Estimated by a model fitted to DFT

compound; theory; remark; work of separation [J/m²]
Sr(111) on SrSnO₃(001) (orthorhombic perovskite type); ML-estimated r2SCAN+rVV10; this method failed a lab check: a work of adhesion's change between two substrates; 2.36
film of Rh(111) on InTe(110); ML-estimated r2SCAN+rVV10; -; 2.17
film of Ti(10-11) on TaAs₂(20-1); ML-estimated r2SCAN+rVV10; -; 4.56
film of ScNi₂(100) on FePt(001); ML-estimated r2SCAN+rVV10; -; 4.24
Tl(0001) on IrO₂(110) (rutile type); ML-estimated r2SCAN+rVV10; this method has passed no lab check, and failed one on pairs that react; 1.71
Fm-3m Co(111) on C2/m MgV2O6(001); ML-estimated r2SCAN+rVV10; this method failed a lab check: work of separation; 1.38
TiN(001) on B-ended W₂B(001) (CuAl2 type); ML-estimated r2SCAN+rVV10; this method has passed no lab check, and failed one on pairs that react; 2.18
film of Pb(111) on Pt₃Te₄(0001); ML-estimated r2SCAN+rVV10; -; 0.73